Estimates, from a fitted model

# ML-estimated coefficient of thermal conductivity [W/(m K)]; ML-estimated heat of formation [eV per atom]; ML-estimated shear modulus μ [GPa]
C222₁ K₂CuGe, 1.98, -0.16, 8
CaNiSb, 21.8, -0.73, 35
ZnSiAs1.43P0.57, 9.9, -0.30, 48
ZnSnPN, 6.0, -0.19, 51
P3̄m1 CaBe₂Sb₂, 7.5, -0.43, 32
R3̄ LiTl₂I₃, 0.283, -0.86, 6.8
Cs6Al2Tl3Bi3Te12, 0.272, -0.69, 9
K₀.₇Tl₀.₃InS₂, 0.94, -0.98, 15
P2₁/m Cu₃Si₀.₈Sn₀.₂P₇, 2.99, -0.20, 51
Y2BaS4, 1.89, -2.46, 33
ZrGe (zirconium monogermanide), 16.2, -0.92, 75
Y₂Ba₃SiO₈, 1.50, -3.50, 49
Ba₄NdB₃O₁₀, 1.43, -3.18, 32
RbAgS, 0.81, -0.79, 12
Ca₂Ag₂SnTe₅, 0.54, -0.80, 15
As8O1.215S6.885, 1.12, -0.26, 8